Surrogate-model predictions

At the ML-hybrid DFT (HSE06) level, the vacancy-K pair (V_O–K_i) in alpha-quartz silicon(IV) oxide (P3221) shows an E_bind (EF at midgap, positive if bound) of 0.15 eV.

At the ML-estimated hybrid DFT (HSE06) level, the Cl-N pair (Cl_C–N_i) in 4H-carborundum shows an E_bind ((Cl_C–N_i)[2-] formed from Cl_C[-] + N_i[-], positive if bound) of 1.05 eV.

At the ML-estimated hybrid DFT (HSE06) level, Si on Zr's site next to interstitial H in HfZrO4 (Pc) (an ordered alloy) shows an E_bind ((Si_Zr–H_i)[+] formed from Si_Zr[0] + H_i[+], positive if bound) of 0.76 eV.

At the estimated hybrid DFT (HSE06) level, O on N's site next to W on B's site in BN (F-43m) shows an E_bind ((O_N–W_B)[2-] formed from O_N[-] + W_B[-], positive if bound) of 3.11 eV.

According to ML-predicted hybrid DFT (HSE06), the Ca-N pair (Ca_Hf–N_O) in hafnium dioxide (Pca21) has an E_bind (EF at the CBM, positive if bound) of -0.67 eV.

At the estimated hybrid DFT (HSE06) level, In on Ti's site next to interstitial Na in rutile TiO2 (P42/mnm) shows an E_bind ((In_Ti–Na_i)[+] formed from In_Ti[0] + Na_i[+], positive if bound) of 0.07 eV.

According to ML-predicted hybrid DFT (HSE06), Pt on Si's site next to interstitial Cr in diamond cubic Si (Fd-3m) has an E_bind (EF at midgap, positive if bound) of 1.05 eV.

According to ML-estimated hybrid DFT (HSE06), the Mo-Zr pair (Mo_Al–Zr_Al) in sapphire (aluminium oxide) has an E_bind ((Mo_Al–Zr_Al)[-] formed from Mo_Al[-] + Zr_Al[0], positive if bound) of 1.46 eV.

According to ML-predicted hybrid DFT (HSE06), the Mn-Ga pair (Mn_Ga–Ga_i) in monoclinic gallia has an E_bind ((Mn_Ga–Ga_i)[+] formed from Mn_Ga[-] + Ga_i[2+], positive if bound) of 1.72 eV.

At the estimated hybrid DFT (HSE06) level, Sc on Ga's site next to interstitial H in InGaZnO4 (P2/m) (an ordered alloy) shows an E_bind ((Sc_Ga–H_i)[+] formed from Sc_Ga[0] + H_i[+], positive if bound) of 0.16 eV.

At the estimated hybrid DFT (HSE06) level, the Ba-vacancy pair (Ba_Ga–V_Ga) in wurtzite gallium mononitride shows an E_bind ((Ba_Ga–V_Ga)[0] formed from Ba_Ga[0] + V_Ga[0], positive if bound) of 2.88 eV.

According to surrogate hybrid DFT (HSE06), the Li-Li pair (Li_i–Li_i) in zinc-blende gallium monoarsenide has an E_bind (neutral defects, positive if bound) of -0.12 eV.

At the ML-hybrid DFT (HSE06) level, the F-P pair (F_O–P_O) in monoclinic zirconium oxide (P21/c) shows an E_bind ((F_O–P_O)[8+] formed from F_O[+] + P_O[7+], positive if bound) of -0.93 eV.

At the surrogate hybrid DFT (HSE06) level, the B-Li pair (B_Al–Li_i) in w-aluminium nitride shows an E_bind ((B_Al–Li_i)[2+] formed from B_Al[+] + Li_i[+], positive if bound) of 0.01 eV.

According to ML-estimated hybrid DFT (HSE06), the Al-Zn pair (Al_Ge–Zn_Ge) in tetragonal germanium oxide has an E_bind ((Al_Ge–Zn_Ge)[+] formed from Al_Ge[0] + Zn_Ge[+], positive if bound) of 0.63 eV.